Estimates, from a fitted model

Columns: ML-estimated volume per atom [Å³]; ML-estimated indentation hardness [GPa]; ML-estimated thermal conductivity k [W/(m K)]; ML-estimated Debye characteristic temperature [K]; ML-estimated energy of formation [eV/atom]
Cs2AlP2 = 32.9 2.10 1.1 165 -0.74
CrAs2S6Au6F18 = 17.88 1.54 0.9 146 -1.36
KTi2O6 = 13.54 5.3 2.4 463 -2.60
RbNaSeCuO5 = 15.46 3.14 1.9 287 -1.36
BaBe2BO3Cl3 = 16.56 3.39 2.2 352 -2.76
LaMn2 = 20.3 3.25 3.4 215 -0.03
RbSi3HO7 = 13.37 5.5 1.8 438 -2.78
GdTa2HgO8 = 12.78 5.9 1.8 327 -2.85
AsEuP2 = 22.3 4.09 2.1 257 -0.79
NdMnGe3 = 18.81 4.36 6.3 282 -0.54
Cu2SiB4F20 = 12.33 3.60 2.0 300 -2.80
Lu2B4CuSe10 = 20.0 4.18 1.8 239 -0.77
AgBiMnSe3 = 24.2 0.98 0.55 170 -0.46
C9H5Bi = 12.11 2.29 3.4 223 0.21
NdSi4Ru4 = 15.41 10.9 14 428 -0.74
Rh4.85La0.15Ge3 = 14.52 7.5 6.6 336 -0.56
BiTeClO3 = 17.82 2.11 0.9 207 -1.20
Zr5In3 = 22.6 4.43 4.3 266 -0.42
PdRh2Se4 = 18.68 3.68 1.8 222 -0.44
KSbOF4 = 15.80 1.45 1.4 249 -2.51
GdMo2CoO8 = 13.75 5.7 2.5 348 -2.32
Nd2Ge4WO14 = 13.15 6.8 2.3 393 -2.48
BPdRh (#70) = 11.81 8.1 24 329 -0.32
BSbO4 = 11.00 8.8 26 503 -2.02